VAsO4·H2O [C2/c]; ML-r2SCAN+U; hole effective mass: 6.8 m_0
NpKCs$_2$Cl$_6$ [No. 166]; ML-r2SCAN+rVV10; hole effective mass: 28.9 m_0
ThAuFrTe$_3$ [No. 63]; ML-r2SCAN+rVV10; hole effective mass: 0.58 m_0
Cd2Pt3O8 [C2/m]; ML-r2SCAN+U; hole effective mass: 2.59 m_0
Ba2Sr(VO4)2 [R-3m]; ML-r²SCAN; hole effective mass: 3.3 m_0
C$_{19}$H$_{13}$P$_5$O$_2$ [No. 164]; ML-r2SCAN+rVV10; hole effective mass: 5.5 m_0
MnCu$_2$GeSe$_4$ [No. 167]; ML-r2SCAN+rVV10; hole effective mass: 0.81 m_0
orthorhombic CsRuPoO6 [Imma]; ML-r²SCAN; hole effective mass: 3.20 m_0
C$_{10}$H$_6$CdFe$_{10}$O$_6$ [No. 15]; ML-r2SCAN+rVV10; hole effective mass: 10.0 m_0
PaLiCO [No. 166]; ML-r²SCAN; hole effective mass: 1.46 m_0
NaLaNpS4 [Imma]; ML-r²SCAN; hole effective mass: 4.9 m_0
Cd$_2$SrCs$_3$F$_9$ [No. 164]; ML-r²SCAN; hole effective mass: 1.98 m_0